Rough figures, taken from calculations and perturbed at random.

Applied to substitutional B on Ge site 3 (4 Ti and 3 Si neighbors) in the amorphous Ti0.50(Si,Ge)0.50 contact film on Si0.5Ge0.5 (wide sample 3), approximate HSE06 with spin–orbit coupling gives the electron barrier height shift as 0.02 eV.
With approximate PBE0, the ε(+2/+3) − Ev for the aluminum–nitrogen complex (Al_Si–N_O) in zircon-type HfSiO4 (remark: the host may rearrange around Al_Si–N_O(+2)) is about 2.66 eV.
In the approximate r2SCAN+rVV10 with HSE06 band edges description of the 2D heterostructure BiOCl/SrFI, the conduction band lineup (BiOCl measured from SrFI) is about -3.20 eV.
For the ε(-4/-2) − Ev of the gallium–scandium complex (Ga_Hf–Sc_Hf) in HfZrO4 (Pc, monoclinic, ordered mixed crystal) (remark: Ga_Hf–Sc_Hf(-4) can rearrange into a lower defect; some electrons of Ga_Hf–Sc_Hf(-4) may be the host's own; the host may rearrange around Ga_Hf–Sc_Hf(-4)), approximate HSE06 hybrid DFT yields 5.9 eV.
Result for ZrO2 with a Sb3W metal gate (remark: a learned potential made the glass), approximate r2SCAN meta-GGA level, rigid work of separation: about 0.1 J/m2.
